Approximate values from a learned model for possibly hypothetical materials (not first-principles results)

With ML-HSE06 hybrid DFT, we obtain for a N_{O} center in orthorhombic Bi2TiO5 (Cmc21) (remark: further charges may be stable) a transition level ε(+/0) measured down from the CBM of 3.0 eV.
Calculations on a Ba_{K} center in rhombohedral KHoTe2 (R-3m) with ML-DD-RSH-CAM (remark: further charges may be stable; 4f levels left out) yield a transition level ε(+/0) measured down from the CBM of 0.1 eV.
With ML-HSE06 hybrid DFT, we obtain for a V_{P} center in monoclinic Zn2Si2As3P (C2) (remark: further charges may be stable) a transition level ε(+/0) measured down from the CBM of 1.1 eV.
Calculations on a F_{O} center in tetragonal La10O19 (P42/n) with ML-r2SCAN+rVV10 with HSE06 band edges (remark: further charges may be stable) yield a transition level ε(+/0) measured down from the CBM of 2.0 eV.